# Values estimated by a neural network for possibly hypothetical materials

With ML-DFT (r2SCAN), we obtain for the (110) surface of U<sub>3</sub>Ni<sub>5</sub>Al<sub>19</sub> (Cmcm, no. 63) an electron work function of 4.25 eV.

With ML-rev-vdW-DF2, we obtain for PdGaGeIrS<sub>2</sub> (Pca2<sub>1</sub>, no. 29) a predicted energy gap of 0.26 eV.

With ML-DFT (r2SCAN), we obtain for K3Mg3FeO6 (P-1) (remark: without LO-TO splitting) a highest optical phonon frequency at Γ of 689 1/cm.

Calculations on the (10-13) surface of Rb<sub>3</sub>Nb<sub>2</sub>Cl<sub>9</sub> (P6<sub>3</sub>/mmc, no. 194) (from the bulk band edges) with ML-r2SCAN+rVV10 yield an ionization potential of 4.59 eV.

With ML-DFT (r2SCAN), we obtain for KLaTa2O7 (P4122) an average electron effective mass of 0.67 m0.

With ML-r2SCAN+rVV10 with HSE06 band edges, we obtain for H<sub>i</sub> in GaSe (R3m, no. 160) (under the most favorable growth conditions for the defect) (remark: further charges may be stable) a midgap formation energy of 1.78 eV.

Calculations on a tetragonal MgF<sub>2</sub>(100)/monoclinic HfSe<sub>3</sub>(001) junction with ML-r2SCAN+rVV10 with HSE06 band edges yield a valence-band offset (MgF<sub>2</sub> minus HfSe<sub>3</sub>) of -5.65 eV.

With ML-DFT (r2SCAN), we obtain for the (10-12) surface of LaYNi<sub>2</sub>Ge<sub>2</sub> (P-3m1, no. 164) an electron work function of 3.48 eV.

With ML-DFT (r2SCAN), we obtain for Zr<sub>3</sub>Cu<sub>8</sub> (Pnma, no. 62) a plasma energy of 2.56 eV.

With ML-HSEsol, we obtain for Rb<sub>3</sub>Hg<sub>2</sub>Br<sub>7</sub> (I4/mmm, no. 139) a formation energy per atom of -1.18 eV per atom.

Calculations on Co<sub>2</sub>Bi<sub>22</sub>Pd<sub>6</sub>Rh (P-1, no. 2) with ML-r2SCAN+rVV10 yield an incompressibility of 76 GPa.

Calculations on the (01-12) surface of Ti<sub>2</sub>NiB<sub>3</sub> (P-3m1, no. 164) with ML-DFT (r2SCAN) yield an electron work function of 4.33 eV.

Calculations on the MoRe/a-Al<sub>2</sub>O<sub>3</sub> interface, with 2 O/nm² at the interface with ML-DFT (r2SCAN) (remark: a learned potential made the glass) yield a work of adhesion W<sub>ad</sub> for rigid separation of 2.26 J/m^2.

With ML-DFT (r2SCAN), we obtain for Y2BiO3 (I4/mmm) an incompressibility of 91 GPa.

With ML-r2SCANh, we obtain for Y8Al12Ga10Se45 (Fmm2) (remark: without LO-TO splitting) a highest optical phonon frequency at Γ of 426 1/cm.

Calculations on the (0001) surface of RbK2PrV2O8 (P-3m1) with ML-DFT (r2SCAN) (remark: 4f levels left out) yield an ionization potential of 6.22 eV.

Calculations on CoPdTe<sub>4</sub> (P2/m, no. 10) with ML-r2SCAN+rVV10 yield a predicted energy gap of 0.00 eV.

With ML-r2SCAN with HSE06 band edges, we obtain for Va<sub>Ba</sub> in Ba<sub>2</sub>Hf<sub>3</sub>O<sub>8</sub> (C2/m, no. 12) (remark: further charges may be stable) an ε(0/-) − E<sub>v</sub> of 1.19 eV.

Calculations on CaRh<sub>4</sub>As<sub>2</sub> (R-3m, no. 166) with ML-DFT (PBEsol) yield a G of 58 GPa.

Calculations on Ag<sub>2</sub>HgGeTe<sub>4</sub> (I-42m, no. 121) with ML-r2SCAN+rVV10 yield a G of 13.5 GPa.

With ML-DFT (r2SCAN), we obtain for RbUO2(NO3)3 (R-3c) a G of 5.2 GPa.

Calculations on amorphous Ga82Ba18 oxide with ML-r2SCAN with HSE06's shift (remark: a learned potential made the glass; this method failed a lab check) yield a predicted E<sub>g</sub> (Tauc) of 3.65 eV.

Calculations on ZrSe (P-3m1) with ML-HSE06 with spin-orbit coupling yield a predicted energy gap of 0.00 eV.

With ML-r2SCAN+rVV10, we obtain for CdSnBi<sub>2</sub> (I-42d, no. 122) an incompressibility of 37.5 GPa.

Calculations on the (001) surface of Cu<sub>3</sub>Si (Pmmn, no. 59) with ML-DFT (r2SCAN) yield a r²SCAN adsorption energy of NH<sub>3</sub> of -0.73 eV.

Calculations on the β-Al<sub>1.25</sub>Ga<sub>0.75</sub>O<sub>3</sub>/β-Al<sub>0.5</sub>In<sub>0.25</sub>Ga<sub>1.25</sub>O<sub>3</sub> heterojunction (substrate: β-Ga<sub>2</sub>O<sub>3</sub>(001)) with an ML model of a dielectric-dependent hybrid + SOC (remark: this method failed a lab check) yield a valence-band offset (β-Al<sub>1.25</sub>Ga<sub>0.75</sub>O<sub>3</sub> minus β-Al<sub>0.5</sub>In<sub>0.25</sub>Ga<sub>1.25</sub>O<sub>3</sub>) of -0.24 eV.

Calculations on Nb<sub>3</sub>TlPd<sub>6</sub>W<sub>6</sub> (Pnma, no. 62) with ML-DFT (r2SCAN) yield a plasma energy of 3.42 eV.

Calculations on N<sub>S</sub> in CuAl<sub>3</sub>P<sub>2</sub>S<sub>2</sub> (P-4m2, no. 115) with ML-r2SCAN with HSE06 band edges (remark: further charges may be stable) yield an ε(0/-) − E<sub>v</sub> of 0.82 eV.

Calculations on the Pd<sub>3</sub>Y/a-ZrO<sub>2</sub> interface with ML-DFT (r2SCAN) (remark: a learned potential made the glass) yield a work of adhesion W<sub>ad</sub> for rigid separation of 2.37 J/m^2.

Calculations on Cu9Ag (C2/m) with ML-DFT (r2SCAN) yield an intrinsic resistivity at 300 K of 2.23 micro-ohm cm.

Calculations on neutral Va<sub>Te</sub> in Ca<sub>9</sub>Sb<sub>2</sub>Te<sub>6</sub> (P-31m, no. 162) (Te-rich limit) with ML-r2SCAN+rVV10 yield an E<sub>f</sub> of 4.41 eV.

Calculations on the (130) surface of Sr6InGa2 (Immm) with ML-DFT (r2SCAN) yield an electron work function of 2.70 eV.